GaTiV$_2$N$_2$ [P3m1], (0001) face; ML-r2SCAN; work function Φ: 4.53 eV
ZrGa$_2$Ge [I-4m2], (100) face; ML-r2SCAN; work function Φ: 4.22 eV
La$_3$CuGe [C2/m], (131) face; ML-r2SCAN; work function Φ: 2.94 eV
Pd4Ga3 [R-3], (3-2-12) surface; ML-r2SCAN; work function Φ: 4.74 eV